the yttrium hexaboride (111)–lead(001) interface was studied in ML-r2SCAN+rVV10 (remark: this method failed a lab check), where its interfacial cleavage energy equals 0.74 J m-2.
A Mg-for-Li substitution (MgLi) in Li2O2Pd [Immm] was studied in ML-r2SCAN with HSE06 band edges (remark: further charges may be stable), where its (+/0) thermodynamic transition level above the valence band edge equals 2.26 eV.
Within ML-HSE06, on the structure from r2SCAN+U, O6PTiV [P21] is found to have a HSE06 electronic dielectric constant of 4.16.
Mg0.62Al0.34Sc0.04O1.19 glass was studied in ML-r2SCAN meta-GGA (remark: a learned potential made the glass), where its formation energy equals -2.94 eV atom⁻¹.